Ba₃ScInSb₄ (Cc, #9)
functional: ML-r²SCAN
high-frequency relative permittivity: 9.8

NiGa₂O₄ (P3m1, #156), point defect Gd_Ni
functional: ML-r2SCAN with HSE06 band edges
remark: further charges may be stable; 4f levels left out
(0/1+) CTL above the VBM: 3.08 eV

CoMnP₂O₇ (P1̄, #2)
functional: ML-r2SCAN+U
formation energy: -2.30 eV/atom

Pd12AlSb3 (P4/mmm), (211) surface
functional: ML-r²SCAN
surface energy γ: 1.29 J/m²

BaTaF₇ (Pa3̄, #205), point defect Fe_Ta, in the growth that favours it most
functional: ML-r2SCAN with HSE06 band edges
remark: further charges may be stable
defect formation enthalpy with the Fermi energy at midgap: 0.28 eV

YPtIn (Pnma, #62)
functional: ML-r²SCAN
modulus of rigidity (G): 29.8 GPa

MgSiAsP (I2₁2₁2₁, #24)
functional: ML-r2SCANh
static dielectric constant κ: 10.1

MgNbAl₇P₇O₃₁ (P1, #1)
functional: ML-HSE
predicted VBM–CBM gap: 2.38 eV

Sr₂Au₆Sn (Fm3̄m, #225)
functional: ML-r²SCAN
modulus of rigidity (G): 12.3 GPa

LaTaSi₃(101̄0) slab (P6₃/mmc, #194)
functional: ML-r²SCAN
workfunction: 3.87 eV

CaPtF₆ (R3̄, #148)
functional: ML-r2SCAN+U
average linear thermal expansion coefficient at 300 K: 20.5 10⁻⁶/K

LaPO₄(010) covered by Au(001)
functional: ML-r2SCAN+rVV10
remark: this method failed a lab check
ideal work of separation (W_sep): 0.53 J/m²

Sr₀.₅Pb₀.₅TiO₃/La₀.₅Y₀.₅ScO₃ heterojunction on LaScO₃(001)
functional: an ML model of a dielectric-dependent hybrid with spin–orbit coupling
remark: this method failed a lab check
CBO (second layer − the first layer): 2.65 eV

CdZnSe₂ (Cm, #8), point defect Li_Cd, in the growth that favours it most
functional: ML-r2SCAN+rVV10 with HSE06 band edges
remark: further charges may be stable
defect formation enthalpy with the Fermi energy at midgap: 0.10 eV

TePt₄S₅ (Amm2, #38)
functional: ML-r2SCAN+rVV10
predicted VBM–CBM gap: 0.00 eV

C₁₂H₁₄O₁₀ (P1̄, #2)
functional: ML-r2SCAN+rVV10
formation energy: -0.63 eV/atom